SrFe2Ga3 intermetallic in Cmcm by ML-DFT-r2SCAN => shear modulus 44.3 GPa
praseodymium scandium silicide (PrSc2Si4) in Cmcm by ML-DFT-r2SCAN => shear modulus 59 GPa
tin sulfide (Sn3S4) in R-3m by ML-DFT-r2SCAN => shear modulus 13.7 GPa
La2Mg7NiAg5Ir in Pmmm by ML-DFT-r2SCAN => shear modulus 27.1 GPa